Estimated by a model fitted to DFT

Crystal, Theory, Remark, W_sep [J/m2]
Immm LiC(101) on Pm-3m Ca3SnO(100), estimated r²SCAN+rVV10, -, 0.9
orthorhombic BaSiO3 (001) grown on 4H-CdBr2 (0001), estimated r²SCAN+rVV10, -, 0.3
cubic NiAl (111) grown on hexagonal NiAs (10-11), estimated r²SCAN+rVV10, -, 3.1
hexagonal YB2 (11-20) grown on cubic SrCl2 (110), estimated r²SCAN+rVV10, this method failed a lab check: work of separation, 0.8